{"formula": "AlAs0.3125P0.5Sb0.1875/InGaP (31.25% In) interface grown on In0.625Al0.375P(110)", "xc": "ML-HSE06 with spin–orbit coupling", "remark": "this method failed a lab check", "barrier height for electrons going from AlAs0.3125P0.5Sb0.1875 to In0.3125Ga0.6875P [eV]": 0.05}
{"formula": "CdS/In0.625Al0.125Ga0.25As interface grown on GaSb(110)", "xc": "ML-HSE06 with spin–orbit coupling", "remark": "this method failed a lab check", "barrier height for electrons going from CdS to In0.625Al0.125Ga0.25As [eV]": -0.21}
{"formula": "Hg0.6875Mg0.3125S/In0.8125Al0.1875As on MgS0.3125Se0.6875(001)", "xc": "ML-HSE06 with spin–orbit coupling", "remark": "this method failed a lab check", "barrier height for electrons going from Hg0.6875Mg0.3125S to In0.8125Al0.1875As [eV]": 0.45}
{"formula": "Ge/HgZnSe (6.25% Hg) interface grown on Al0.4375Ga0.5625P(001)", "xc": "ML-HSE06 with spin–orbit coupling", "remark": "this method failed a lab check", "barrier height for electrons going from Ge to Hg0.0625Zn0.9375Se [eV]": 0.01}
{"formula": "AlGaAs (62.5% Al)/InGaP (37.5% In) interface grown on GaAs(001)", "xc": "ML-HSE06 with spin–orbit coupling", "remark": "this method failed a lab check", "barrier height for electrons going from Al0.625Ga0.375As to In0.375Ga0.625P [eV]": -0.09}
{"formula": "In0.25Ga0.75As0.75Sb0.25/InAlAs (56.25% In) interface grown on GaAs(001)", "xc": "ML-HSE06 with spin–orbit coupling", "remark": "this method failed a lab check", "barrier height for electrons going from In0.25Ga0.75As0.75Sb0.25 to In0.5625Al0.4375As [eV]": 0.18}
{"formula": "InAlAs (50% In)/HgCdS (25% Hg) interface grown on ZnSe0.3125Te0.6875(110)", "xc": "ML-HSE06 with spin–orbit coupling", "remark": "this method failed a lab check", "barrier height for electrons going from In0.5Al0.5As to Hg0.25Cd0.75S [eV]": -0.64}
{"formula": "ZnMgSe (43.75% Zn)/Hg0.5625Zn0.4375S0.1875Se0.625Te0.1875 interface grown on InAs(001)", "xc": "ML-HSE06 with spin–orbit coupling", "remark": "this method failed a lab check", "barrier height for electrons going from Zn0.4375Mg0.5625Se to Hg0.5625Zn0.4375S0.1875Se0.625Te0.1875 [eV]": -1.29}
{"formula": "GaAs/GaAsSb (50% Sb) interface grown on InP(001)", "xc": "ML-HSE06 with spin–orbit coupling", "remark": "this method failed a lab check", "barrier height for electrons going from GaAs to GaAs0.5Sb0.5 [eV]": 0.25}
{"formula": "SiGe (50% Ge)/SiGe (68.75% Ge) interface grown on InP(001)", "xc": "ML-HSE06 with spin–orbit coupling", "remark": "this method failed a lab check", "barrier height for electrons going from Si0.5Ge0.5 to Si0.3125Ge0.6875 [eV]": 0.13}
{"formula": "GaSb/In0.25Al0.625Ga0.125Sb interface grown on GaSb(001)", "xc": "ML-HSE06 with spin–orbit coupling", "remark": "this method failed a lab check", "barrier height for electrons going from GaSb to In0.25Al0.625Ga0.125Sb [eV]": 0.43}
{"formula": "CdS0.5625Te0.4375/Zn0.25Cd0.4375Mg0.3125Se on ZnTe(001)", "xc": "ML-HSE06 with spin–orbit coupling", "remark": "this method failed a lab check", "barrier height for electrons going from CdS0.5625Te0.4375 to Zn0.25Cd0.4375Mg0.3125Se [eV]": 0.22}
{"formula": "In0.8125Ga0.1875As/In0.75Al0.25As on InP(001)", "xc": "ML-HSE06 with spin–orbit coupling", "remark": "this method failed a lab check", "barrier height for electrons going from In0.8125Ga0.1875As to In0.75Al0.25As [eV]": 0.32}
{"formula": "HgCdTe (56.25% Hg)/ZnS interface grown on CdTe(001)", "xc": "ML-HSE06 with spin–orbit coupling", "remark": "this method failed a lab check", "barrier height for electrons going from Hg0.5625Cd0.4375Te to ZnS [eV]": 0.29}
{"formula": "GaAs/HgMgS (37.5% Hg) interface grown on GaAs(001)", "xc": "ML-HSE06 with spin–orbit coupling", "remark": "this method failed a lab check", "barrier height for electrons going from GaAs to Hg0.375Mg0.625S [eV]": -0.44}
{"formula": "Ge/Al0.8125Ga0.1875As0.4375P0.5625 on GaAs(001)", "xc": "ML-HSE06 with spin–orbit coupling", "remark": "this method failed a lab check", "barrier height for electrons going from Ge to Al0.8125Ga0.1875As0.4375P0.5625 [eV]": -0.16}
{"formula": "In0.6875Ga0.3125As0.375P0.625/Hg0.5Cd0.5S0.6875Se0.3125 interface grown on InP(001)", "xc": "ML-HSE06 with spin–orbit coupling", "remark": "this method failed a lab check", "barrier height for electrons going from In0.6875Ga0.3125As0.375P0.625 to Hg0.5Cd0.5S0.6875Se0.3125 [eV]": -0.62}
{"formula": "InAlP (62.5% In)/GaAsP (43.75% P) interface grown on GaAs(001)", "xc": "ML-HSE06 with spin–orbit coupling", "remark": "this method failed a lab check", "barrier height for electrons going from In0.625Al0.375P to GaAs0.5625P0.4375 [eV]": -0.04}
{"formula": "Hg0.25Cd0.75Se0.375Te0.625/Cd0.0625Mg0.9375Se0.375Te0.625 on CdS(001)", "xc": "ML-HSE06 with spin–orbit coupling", "remark": "this method failed a lab check", "barrier height for electrons going from Hg0.25Cd0.75Se0.375Te0.625 to Cd0.0625Mg0.9375Se0.375Te0.625 [eV]": 1.15}
{"formula": "In0.375Ga0.625As0.4375Sb0.5625/Zn0.1875Mg0.8125S0.3125Se0.6875 interface grown on InP(001)", "xc": "ML-HSE06 with spin–orbit coupling", "remark": "this method failed a lab check", "barrier height for electrons going from In0.375Ga0.625As0.4375Sb0.5625 to Zn0.1875Mg0.8125S0.3125Se0.6875 [eV]": 0.58}
{"formula": "ZnCdSe (56.25% Zn)/GaAsSb (31.25% Sb) interface grown on Zn0.625Cd0.375Se(001)", "xc": "ML-HSE06 with spin–orbit coupling", "remark": "this method failed a lab check", "barrier height for electrons going from Zn0.5625Cd0.4375Se to GaAs0.6875Sb0.3125 [eV]": 0.15}
{"formula": "GaAsSb (31.25% Sb)/InAlAs (43.75% In) interface grown on In0.125Al0.875As(001)", "xc": "ML-HSE06 with spin–orbit coupling", "remark": "this method failed a lab check", "barrier height for electrons going from GaAs0.6875Sb0.3125 to In0.4375Al0.5625As [eV]": 0.17}
{"formula": "InGaAs (6.25% In)/GaAs interface grown on Ge(110)", "xc": "ML-HSE06 with spin–orbit coupling", "remark": "this method failed a lab check", "barrier height for electrons going from In0.0625Ga0.9375As to GaAs [eV]": 0.07}
{"formula": "P0.96875Po0.03125/SiGe (81.25% Ge) interface grown on Si(001)", "xc": "ML-HSE06 with spin–orbit coupling", "remark": "this method failed a lab check", "barrier height for electrons going from P0.96875Po0.03125 to Si0.1875Ge0.8125 [eV]": 0.30}